Task: estimate the ML-r2SCAN result for orthorhombic HgCd3Mg2S6 in Pmc21, No. 26.
Answer: high-frequency dielectric constant 5.10

Q: What does ML-evGW0 give for monoclinic Ga3InBe2Ge2N8 in P21/m, No. 11?
A: The predicted energy gap is 3.76 eV.

Task: estimate the ML-r2SCAN result for amorphous SiO2/HfO2 with a mixed-oxide dipole layer (75% Lu, 25% Ce) (remark: a learned potential made the glass; this method failed a lab check; the HfO2 is largely crystalline).
Answer: Vt shift -0.321 V

Q: What does ML-r2SCAN give for tetragonal CuNiTi4(332) in P4/mcc, No. 124?
A: The surface energy σ is 2.13 J/m^2.

Task: estimate the ML-r2SCAN result for tetragonal BiLi5F8 in I-4, No. 82.
Answer: ΔHf -2.99 eV atom⁻¹

Q: What does an ML model of a dielectric-dependent hybrid with spin–orbit coupling give for the interface of β-Ga0.75Al1.25O3 with β-Ga0.5Al1.5O3, pseudomorphic on β-Al0.75In0.5Ga0.75O3(−201) (remark: this method failed a lab check)?
A: The CBO (β-Al1.5Ga0.5O3 relative to β-Al1.25Ga0.75O3) is 0.17 eV.

Task: estimate the ML-r2SCAN+rVV10 with HSE06 band edges result for a Se interstitial (Se_i) in orthorhombic HgCaSe2 in Pmc21, No. 26 (remark: further charges may be stable).
Answer: transition level ε(+/0) measured from the VBM 0.50 eV

Q: What does ML-r2SCAN+rVV10 give for amorphous indium-germanium-selenium (37 at.% In, 40 at.% Ge and 23 at.% Se) (remark: a learned potential made the glass)?
A: The Young's modulus is 50.5 GPa.